| crystal | symmetry | theory | direct optical absorption coefficient α at λ = 589 nm [per μm] |
|---|---|---|---|
| monoclinic Sr2Cu3Pt5O15 | P21, monoclinic | ML-r2SCAN shifted to the HSE06 gap | 0.1 |
| orthorhombic CsCrH2 | Cmcm, orthorhombic | ML-r2SCAN shifted to the HSE06 gap | 15.2 |
| rhombohedral ZrV2O7 | R-3, rhombohedral | ML-r2SCAN shifted to the HSE06 gap | 0.0 |
| orthorhombic RbCuO4 | P212121, orthorhombic | ML-r2SCAN+rVV10 shifted to the HSE06 gap | 0.0 |
| triclinic Pb2As6O11 | P1, triclinic | ML-r2SCAN shifted to the HSE06 gap | 0.0 |
| Li3ScBr6 | C2 | ML-r2SCAN+rVV10 shifted to the HSE06 gap | 0.0 |
| NaErGeS4 | P212121 | ML-r2SCAN+rVV10 shifted to the HSE06 gap | 0.0 |
| monoclinic ordered Ba0.5Sr0.5SO3 | C2/c, monoclinic | ML-r2SCAN shifted to the HSE06 gap | 0.0 |
| monoclinic Cs(H3PO4)(H2PO4) | P21/c, monoclinic | ML-r2SCAN shifted to the HSE06 gap | 0.0 |
| Hf2Li2AlBi | I-42d | ML-r2SCAN shifted to the HSE06 gap with spin–orbit coupling | 47.3 |
| orthorhombic Li3AlSnO5 | Pna21, orthorhombic | ML-r2SCAN shifted to the HSE06 gap | 0.0 |
| monoclinic K2UZrS6 | P21/c, monoclinic | ML-r2SCAN+rVV10 shifted to the HSE06 gap | 5.1 |
| rhombohedral NaRbPtH2 | R3m, rhombohedral | ML-r2SCAN+rVV10 shifted to the HSE06 gap | 0.0 |
| trigonal BaAgInF6 | P312, trigonal | ML-r2SCAN shifted to the HSE06 gap | 0.0 |
| Na3GaO3 | P21/c | ML-r2SCAN shifted to the HSE06 gap | 0.0 |
| rhombohedral ordered Ba0.5Sr0.5F2 | R-3m, rhombohedral | ML-r2SCAN shifted to the HSE06 gap | 0.0 |